Task: estimate the ML model of a learned potential result for amorphous As81Al19 oxide.
Answer: mass per unit volume 3.34 g/cm3

Task: estimate the ML-DFT-r2SCAN result for the (310) surface of LaCu2O2 [I41/amd].
Answer: E_vac − E_VBM 3.82 eV

Task: estimate the ML-DFT-r2SCAN result for K₂Po₃Te₂S₂ [Pm, #6].
Answer: bulk modulus 18.9 GPa

Q: What does ML-DFT-r2SCAN give for Mg₄Se₃S [Pmm2, #25]?
A: The Tr(κL)/3 of the isotopically pure material at 300 K (BTE, r2SCAN functional) is 17.2 W m⁻¹ K⁻¹.

Task: estimate the ML-DFT-r2SCAN result for Ba₁₂Pd₅Au intermetallic [C2/m, #12].
Answer: plasma frequency 2.01 eV

Task: estimate the ML-DFT-r2SCAN result for the (1 1 2) face of La₃Y₁₂Sc intermetallic [P4/mmm, #123].
Answer: work function Φ 3.20 eV

Q: What does ML-DFT-r2SCAN give for Ca₄ScPd₅ intermetallic [P4/mmm, #123]?
A: The estimated energy gap is 0.00 eV.

Task: estimate the ML-DFT-r2SCAN result for amorphous As33Al26Ga22In19 oxide (remark: a learned potential made the glass).
Answer: static dielectric constant 10.3

Task: estimate the ML-DFT-HSE06 result for Rb₂CsSbBr₆ [P2₁/c, #14].
Answer: estimated energy gap 3.82 eV

Task: estimate the ML-r2SCAN+rVV10 result for MnGaSb₁₆Pd₆ [C2/m, #12].
Answer: estimated energy gap 0.00 eV

Q: What does ML-r2SCAN+rVV10 with HSE06 band edges give for Rh(111) on NaTaO3(001) (orthorhombic perovskite structure)?
A: The electron Schottky barrier is 0.68 eV.

Q: What does ML-DFT-r2SCAN give for Ru/Y site exchange in Y₅Ru₂O₁₂ (yttrium ruthenium oxide) [C2/m, #12] (charge: 0)?
A: The E_f (close antisite pair) is 3.06 eV.

Task: estimate the ML-DFT-r2SCAN result for the BCSe₂As(0 0 1) surface [Pnma, #62].
Answer: E_vac − E_VBM 5.37 eV

Q: What does ML-r2SCAN+rVV10 give for C₉H₁₁Cl₂NO₂ [C2/m, #12]?
A: The electron effective mass m* is 5.6 m_0.

Q: What does ML-r2SCAN+rVV10 with HSE06 band edges give for Vac(Te) in AgMg₂AlTe₄ (silver magnesium aluminum telluride) [I4̄2m, #121] (remark: further charges may be stable)?
A: The (0/−) thermodynamic transition level above the valence band edge is 2.00 eV.

Task: estimate the ML-DFT-HSE06 result for AlYTe₂Cl₂ [P2/c, #13].
Answer: estimated energy gap 2.63 eV